All values below are estimates from a machine-learned model of what the named method would give, not calculations or measurements. Some random noise has been added.

In ML-predicted r2SCAN, the segregation energy (minimum dopant energy over interface sites minus its energy within the semiconductor) associated with one As atom in place of a host Si atom at the boundary between Si(111) and a film of Y (remark: an idealized interface) is -2.7 eV.
Within the ML-predicted r2SCAN approximation, the dopant segregation energy for the Mo3Ge/Si(001) heterointerface hosting substitutional Se on the Si site (remark: an idealized interface) takes the value -2.4 eV.
Within ML-predicted r2SCAN, the segregation energy per dopant atom for C on a host lattice site at the Ni2B/Si(111) interface (remark: an idealized interface) comes to -0.8 eV.
Property: dopant segregation energy (positive if the dopant prefers the semiconductor interior to every interface site); system: Sc3Si5 on SiGe(001) with Al occupying one Si site at the interface (remark: an idealized interface); ML-predicted r2SCAN value: about -0.90 eV.
